Surrogate-model predictions

Q: What does ML-estimated r2SCAN+rVV10 give for hexagonal Hf<sub>5</sub>Ge<sub>3</sub> (0001) on a tetragonal La<sub>2</sub>O<sub>2</sub>Te (101) substrate (remark: this method failed a lab check: work of separation)?
A: The work of separation per unit area is 1.62 J m-2.

Q: What does ML-estimated r2SCAN+rVV10 give for F-43m SiC(110) on Fddd Sc2Se3(001)?
A: The work of separation per unit area is 0.96 J m-2.